Calculated results with some random noise added

approximate HSE06 predicts that B on the Al site paired with an Al vacancy in wurtzite AlN (remark: B_Al–v_Al(+3) can rearrange into a lower defect; the host may rearrange around B_Al–v_Al(+3); B_Al–v_Al can rearrange into a lower defect) has a E_C − ε(+3/+1) of 5.12 eV.
approximate HSE06 predicts that Ga occupying one Zr site paired with one Ti atom in place of a host Zr atom at nearest-neighbour distance in monoclinic ZrO2 has a position of the -2/-3 level above the VBM of 5.31 eV.
approximate r2SCAN predicts that diffusing Ar interstitials with charge 0 in anatase TiO2 has an energy barrier for diffusion (excluding formation) (in all three dimensions) of 0.59 eV.
approximate HSE06 predicts that a complex of carbon replacing an oxygen atom and tantalum at a hafnium site in polar orthorhombic HfO2 (remark: some electrons of C_O–Ta_Hf(-5) may be the host's own; C_O–Ta_Hf(-5) may not be converged) has a charge transition level (-3/-5) below the conduction band minimum of 0.44 eV.
approximate HSE06 predicts that the Ga_In-Sn_In pair in bixbyite In2O3 has a charge-neutral pair binding energy of 0.12 eV.
approximate HSE06 predicts that the 1NN complex of Hf on the Ge sublattice with a single N atom replacing O in quartz-type GeO2 has a position of the +1/0 level above the VBM of 1.78 eV.
approximate HSE06 predicts that the nearest-neighbour configuration of the O_N substitutional defect and a vacant Ga site in wurtzite GaN (P63mc) has a thermodynamic +1/0 level above the valence band of 0.57 eV.
approximate HSE gives a pair made of a substitutional vanadium impurity at the silicon site and a substitutional fluorine impurity at the carbon site in 4H-SiC (remark: at or just beyond a band edge in HSE06) a (-/2-) level relative to the valence band maximum of 2.78 eV.